Crystal & Theory & Remark & Result \\
\hline
interface of β-Al0.25In0.25Ga1.5O3 with β-Al0.5Ga1.5O3 on a (001) β-Al0.75Ga1.25O3 substrate & an ML model of a dielectric-dependent hybrid+SOC & this method failed a lab check & valence band offset ΔE_v (positive if lower in β-Al0.5Ga1.5O3) 0.04 eV \\
interface of PbHf0.25Ti0.75O3 with PbTiO3 on a (001) La0.5Bi0.5Al0.5Sc0.5O3 substrate & an ML model of a dielectric-dependent hybrid+SOC & this method failed a lab check & valence band offset ΔE_v (positive if lower in PbTiO3) -0.09 eV \\
interface of SrGeO3 with Ba0.5Pb0.5TiO3 on a (001) SrSn0.25Ti0.75O3 substrate & an ML model of a dielectric-dependent hybrid+SOC & this method failed a lab check & valence band offset ΔE_v (positive if lower in Ba0.5Pb0.5TiO3) -0.87 eV \\
PbTiO3/LaScO3 on PbSnO3(001) & an ML model of a dielectric-dependent hybrid+SOC & this method failed a lab check & valence band offset ΔE_v (positive if lower in LaScO3) 1.10 eV \\
interface of β-Al1.5In0.25Ga0.25O3 with β-Al1.25Ga0.75O3 on a (−201) β-Al0.75Ga1.25O3 substrate & an ML model of a dielectric-dependent hybrid+SOC & this method failed a lab check & valence band offset ΔE_v (positive if lower in β-Al1.25Ga0.75O3) 0.19 eV \\
interface of AgNbO3 with KTaO3 on a (001) Ba0.5Sr0.5TiO3 substrate & an ML model of a dielectric-dependent hybrid+SOC & this method failed a lab check & valence band offset ΔE_v (positive if lower in KTaO3) 0.92 eV \\
interface of SrHfO3 with CaSnO3 on a (001) SrTiO3 substrate & an ML model of a dielectric-dependent hybrid+SOC & this method failed a lab check & valence band offset ΔE_v (positive if lower in CaSnO3) 0.37 eV \\
β-In0.5Ga1.5O3/β-Al1.25Ga0.75O3 on β-Al0.5Ga1.5O3(010) & an ML model of a dielectric-dependent hybrid+SOC & this method failed a lab check & valence band offset ΔE_v (positive if lower in β-Al1.25Ga0.75O3) 0.15 eV \\
KNbO3/LaAl0.25Sc0.75O3 on PbTiO3(001) & an ML model of a dielectric-dependent hybrid+SOC & this method failed a lab check & valence band offset ΔE_v (positive if lower in LaAl0.25Sc0.75O3) -0.05 eV \\
interface of Sr0.5Pb0.5ZrO3 with SrZr0.25Hf0.75O3 on a (001) SrTiO3 substrate & an ML model of a dielectric-dependent hybrid+SOC & this method failed a lab check & valence band offset ΔE_v (positive if lower in SrZr0.25Hf0.75O3) 1.43 eV \\
interface of β-Al1.5Ga0.5O3 with β-Ga2O3 on a (001) β-In2O3 substrate & an ML model of a dielectric-dependent hybrid+SOC & this method failed a lab check & valence band offset ΔE_v (positive if lower in β-Ga2O3) -0.25 eV \\
interface of SrZr0.25Sn0.75O3 with LaGa0.25Sc0.75O3 on a (001) Sr0.5Ca0.5HfO3 substrate & an ML model of a dielectric-dependent hybrid+SOC & this method failed a lab check & valence band offset ΔE_v (positive if lower in LaGa0.25Sc0.75O3) -0.65 eV \\